Surrogate-model predictions

ScLaAl (P63/mmc) was studied in ML-DFT (r2SCAN), where its C13 equals 29 GPa.

Within ML-DFT (r2SCAN), Ba3InGaMo2 (Imm2) is found to have a C13 of 18 GPa.

HfZrAl4In2Ag4 (P31m) was studied in ML-DFT (r2SCAN), where its C13 equals 63 GPa.

V4Nb3Y (P4/mmm) was studied in ML-DFT (r2SCAN), where its C13 equals 81 GPa.

Within ML-DFT (r2SCAN), Y2PtZn3Ga4 (P-4m2) is found to have a C13 of 82 GPa.

Within ML-r2SCAN+rVV10, Y10GeBi8Pb (I4/m) is found to have a C13 of 28 GPa.

C9H6Br2Cl2N4O2 (P-1) was studied in ML-r2SCAN+rVV10, where its C13 equals 11 GPa.

Within ML-DFT (r2SCAN), Y4RhMg3 (P4/mmm) is found to have a C13 of 45 GPa.

Within ML-DFT (r2SCAN), Al6Ga2Fe3Pd7 (P1) is found to have a C13 of 102 GPa.

Within ML-DFT (r2SCAN), SrCuAl (P4/nmm) is found to have a C13 of 19 GPa.

Tb8Co3RhC6 (P63mc) was studied in ML-DFT (r2SCAN), where its C13 equals 64 GPa.

Ta3Cu4NiPt (I4mm) was studied in ML-DFT (r2SCAN), where its C13 equals 169 GPa.

Within ML-DFT (r2SCAN), Na4Mo3UO14 (P-1) is found to have a C13 of 25 GPa.

Al2GeSe4 (C2/m) was studied in ML-DFT (r2SCAN), where its C13 equals 29 GPa.

C5H18B9N (P-1) was studied in ML-r2SCAN+rVV10, where its C13 equals 8 GPa.

Within ML-r2SCAN+rVV10, C20H18SnI2O10 (P-1) is found to have a C13 of 11 GPa.

Within ML-DFT (r2SCAN), Zr3MnGa3 (I-4m2) is found to have a C13 of 65 GPa.

HgP3NH4I2 (P-1) was studied in ML-r2SCAN+rVV10, where its C13 equals 8 GPa.

PtWSe3 (R-3m) was studied in ML-r2SCAN+rVV10, where its C13 equals 19 GPa.

InRh2Zn3 (P21/m) was studied in ML-DFT (r2SCAN), where its C13 equals 93 GPa.

Ba5Al7Ag3Sn3Au7 (Cc) was studied in ML-DFT (r2SCAN), where its C13 equals 45 GPa.

Within ML-DFT (r2SCAN), ZnAl2PtO6 (Cmmm) is found to have a C13 of 135 GPa.

Within ML-DFT (r2SCAN), DyZnGa (P63/mmc) is found to have a C13 of 49 GPa.

Within ML-DFT (r2SCAN), Sr3InPd6Sn4 (R-3m) is found to have a C13 of 56 GPa.